A fitted model's guesses for known or invented materials (not simulated directly)

## lanthanum indate (001) with a beryllium(0001) overlayer
ML-r2SCAN+rVV10 with HSE06 band edges results
n-type barrier height: 0.98 eV